According to ML-r²SCAN, RuP<sub>2</sub>O<sub>7</sub> (space group P-1) has an electron effective mass m* of 6.9 mₑ.
At the ML model of the study of adsorption in HSE06 (starting from r²SCAN's structures) level, ZnZrY(110) surface (space group Cmcm) shows an E<sub>ad</sub> of N using HSE06 of -2.66 eV.
According to ML-r²SCAN+rVV10 with HSE06 band edges, an arsenic vacancy defect in SnCdAsP (space group I2<sub>1</sub>2<sub>1</sub>2<sub>1</sub>) (remark: further charges may be stable) has an acceptor ionization energy (-/0) of 0.50 eV.
At the ML-r²SCAN level, the AuBa/a-HfSiO<sub>4</sub> interface (remark: a learned potential made the glass; this method failed a lab check) shows a Φ<sub>m</sub>,eff of 3.64 eV.
At the ML-HSE06 with spin–orbit coupling level, Si0.34375Ge0.65625/Si0.71875Ge0.25Sn0.03125 on Ge(001) (remark: this method failed a lab check) shows a conduction band step from the first layer to the second layer of -0.32 eV.
According to ML-r²SCAN, Ga<sub>5</sub>Sb<sub>3</sub>S<sub>3</sub> (space group Pmm2) has an electron effective mass m* of 0.146 mₑ.
At the ML-r²SCAN+rVV10 level, amorphous Si74Ni26 oxynitride with 39% N (remark: a learned potential made the glass) shows a ΔE<sub>form</sub> of -1.94 eV atom⁻¹.
At the ML-r²SCAN+rVV10 with HSE06 band edges level, P63/mmc Hf(10-10) on R-3m Bi4Te3(10-14) (remark: this method failed a lab check) shows a Schottky barrier height for electrons of 0.00 eV.
At the ML-RPBE level, the (001) surface of LaNiPd (space group Pnma) shows an energy of nitrogen adsorption with the revised Perdew–Burke–Ernzerhof (RPBE) functional of -0.48 eV.
According to ML-r²SCAN, quasi-harmonic to first order, TaSi (space group Cmcm) has an α<sub>V</sub>/3 at room temperature (r2SCAN) of 7.0 ppm/°C.
At the ML-HSE06 level, CuCd2GaS4 (space group Pmn21) shows a predicted band-gap energy of 1.94 eV.
According to ML-r²SCAN+rVV10, a-As<sub>10</sub>Ge<sub>42</sub>Sb<sub>14</sub>Te<sub>34</sub> (remark: a learned potential made the glass) has a mass density (ρ) of 5.53 g cm⁻³.